- Ca2LiN2 [R-3m]: ML-r2SCAN states at Fermi level 0.458 per eV per atom